Calculated results with some random noise added

zircon-type HfSiO4, Si-La pair (Si_Hf–La_Hf) by approximate hybrid DFT (HSE06) -> binding energy (positive if they attract) (La_Hf(-1) + Si_Hf(+1) → La_Hf–Si_Hf(0)) 0.55 eV
GaN, Be-P pair (Be_i–P_N) by approximate hybrid DFT (HSE06) (remark: the host may rearrange around P_N–Be_i(0)) -> binding energy (positive if they attract) (Fermi level at the conduction band's bottom) 0.37 eV